Estimates for ideal, clean interfaces

1. cubic Ir(110)/α-Ti3AlC2(0001) stack: ML-r²SCAN+rVV10 work of separation per unit area 6.31 J/m²
2. δ-Ni2Si(100)/orthorhombic SrZnO2(100) stack: ML-r²SCAN+rVV10 (remark: this method failed a lab check: work of separation) work of separation per unit area 1.49 J/m²
3. cubic V3Sn(111)/rhombohedral KErS2(0001) stack: ML-r²SCAN+rVV10 (remark: this method failed a lab check: work of separation) work of separation per unit area 0.43 J/m²
4. Sb(0001) on MoC(10−11) (tungsten carbide structure): ML-r²SCAN+rVV10 (remark: this method has passed no lab check, and failed one on pairs that react) interface separation energy 1.54 J/m²